Surrogate-model predictions

orthorhombic Ti9Se2 (100)/cubic Mo3Ge (110) stack by ML-r²SCAN+rVV10 => work of separation 4.9 J m-2
P21/c MoO2(10-1) on I4/mcm CoSn2(100) by ML-r²SCAN+rVV10 => work of separation 0.8 J m-2